Calculated results with some random noise added

According to approximate hybrid DFT (HSE06), Sn on Ga's site next to interstitial N in wurtzite GaN (P63mc) has a binding energy E_b for Sn_{Ga}¹⁺ + N_{i}⁰ → (Sn_{Ga}-N_{i})¹⁺ (> 0 is attractive) of -0.21 eV. According to approximate hybrid DFT (HSE06), O-site Cl complexed with Zr-site Sc in monoclinic ZrO2 (P2_1/c) has a binding energy E_b for neutral pair from neutral constituents (> 0 is attractive) of 5.33 eV. At the approximate hybrid DFT (HSE06) level, Al-site Ti complexed with Al-site Zn in α-Al2O3 (R-3c) shows a binding energy E_b for Ti_{Al}¹⁻ + Zn_{Al}¹⁻ → (Ti_{Al}-Zn_{Al})²⁻ (> 0 is attractive) of -0.27 eV. According to approximate DFT (r2SCAN), diffusion of the F_{O}-V_{O} complex in bixbyite Sc2O3 (q = +3) (remark: The guest and the vacancy have formal charges of one sign, so they may repel, and be kept together only by the definition) has a three-dimensional migration energy of 1.49 eV. According to approximate hybrid DFT (HSE06), Hf-site La complexed with Hf-site Ta in ordered Hf0.5Zr0.5O2 (Pc) (an ordered alloy) has an acceptor ionization energy (0/1−) of 4.82 eV. At the approximate hybrid DFT (HSE06) level, interstitial N complexed with interstitial N in 4H-SiC (P6_3mc) shows an ε(0/2−) − E_v of 3.52 eV. At the approximate DFT (r2SCAN) level, Ni_{i} diffusion in bulk 2H-WSe2 (q = 0) shows a barrier to migration along the (0 0 1) plane of 1.33 eV. According to approximate hybrid DFT (HSE06), Hf on Ga's site next to Mg on Ga's site in beta-Ga2O3 (C2/m) has a binding energy E_b for Fermi level at the conduction band minimum (> 0 is attractive) of 0.32 eV. At the approximate hybrid DFT (HSE06) level, Si-site Sn complexed with Si-site Zr in alpha-quartz SiO2 shows a binding energy E_b for Sn_{Si}⁰ + Zr_{Si}⁰ → (Sn_{Si}-Zr_{Si})⁰ (> 0 is attractive) of 0.16 eV. According to approximate hybrid DFT (HSE06), Si on N's site next to interstitial H in β-Si3N4 (P63/m) has a binding energy E_b for Si_{N}¹⁺ + H_{i}¹⁺ → (Si_{N}-H_{i})²⁺ (> 0 is attractive) of -1.01 eV. According to approximate hybrid DFT (HSE06), Ca-site La complexed with a F vacancy in fluorite CaF2 has an acceptor ionization energy (0/1−) of 9 eV. According to approximate DFT (r2SCAN), Ge_{i} diffusion in hexagonal La2O3 (q = 0) (remark: The lowest form's or the saddle's largest moves, in the smaller cell and then in HSE06, add up to over 0.8 Å, so HSE06's value is less sure) has a barrier to migration along the (0 0 1) plane of 0.82 eV. At the approximate hybrid DFT (HSE06) level, O-site C complexed with interstitial F in baddeleyite-type HfO2 (remark: the host may rearrange around C_O–F_i(-1); C_O–F_i can rearrange into a lower defect) shows an acceptor ionization energy (0/1−) of 3.4 eV. According to approximate hybrid DFT (HSE06), Ga-site Si complexed with an O interstitial in InGaZnO4 (P2/m) (an ordered alloy) has an ε(1+/1−) − E_v of 1.92 eV. At the approximate DFT (r2SCAN) level, Hf_{i} diffusion in wurtzite AlN (q = +2) shows a barrier to migration along the (0 0 1) plane of 2.59 eV. According to approximate hybrid DFT (HSE06), N-site C complexed with N-site O in BN (F-43m) has a binding energy E_b for C_{N}⁰ + O_{N}¹⁺ → (C_{N}-O_{N})¹⁺ (> 0 is attractive) of 0.14 eV. According to approximate hybrid DFT (HSE06), Zn at a substitutional site complexed with interstitial O in diamond cubic Si has a binding energy E_b for Fermi level at the valence band maximum (> 0 is attractive) of 0.69 eV. At the approximate hybrid DFT (HSE06) level, an Al vacancy complexed with interstitial H in rhombohedral perovskite LaAlO3 (remark: at or just beyond a band edge in HSE06) shows an ε(2−/4−) − E_v of 5.54 eV. According to approximate hybrid DFT (HSE06), Zn-site Li complexed with Se-site N in zinc-blende ZnSe (F-43m) has a binding energy E_b for neutral pair from neutral constituents (> 0 is attractive) of -0.06 eV. According to approximate hybrid DFT (HSE06), Ga at a substitutional site complexed with Sb at a substitutional site in Ge-I has a binding energy E_b for Fermi level at the valence band maximum (> 0 is attractive) of 0.76 eV. According to approximate hybrid DFT (HSE06), O-site F complexed with O-site N in cubic Y2O3 (Ia-3) has a donor ionization energy (1+/0) of 3.66 eV. According to approximate DFT (r2SCAN), diffusion of the Ti_{Be}-V_{Be} complex in wurtzite BeO (q = 0) has a barrier to migration along the (0 0 1) plane of 2.58 eV. At the approximate hybrid DFT (HSE06) level, interstitial H complexed with interstitial H in zincite (ZnO) shows a binding energy E_b for H_{i}¹⁺ + H_{i}¹⁺ + 2 e⁻ → (H_{i}-H_{i})⁰ (> 0 is attractive) of -0.15 eV. According to approximate hybrid DFT (HSE06), As-site N complexed with Ga-site Zn in zinc-blende GaAs (F-43m) has a binding energy E_b for neutral pair from neutral constituents (> 0 is attractive) of 0.03 eV. At the approximate hybrid DFT (HSE06) level, O-site N complexed with Zr-site Y in zircon (ZrSiO4) shows a binding energy E_b for N_{O}¹⁺ + Y_{Zr}¹⁻ → (N_{O}-Y_{Zr})⁰ (> 0 is attractive) of 0.79 eV. According to approximate DFT (r2SCAN), diffusion of the Zr_{Ge}-V_{Ge} complex in rutile GeO2 (q = -4) has a migration barrier height along [1 1 0] of 3.5 eV. According to approximate DFT (r2SCAN), diffusion of the Mg_{In}-V_{In} complex in bixbyite In2O3 (q = -4) (remark: The guest and the vacancy have formal charges of one sign, so they may repel, and be kept together only by the definition) has a three-dimensional migration energy of 1.55 eV. At the approximate hybrid DFT (HSE06) level, As at a substitutional site complexed with N at a substitutional site in cubic diamond (C) shows a binding energy E_b for Fermi level at the conduction band minimum (> 0 is attractive) of 1.56 eV.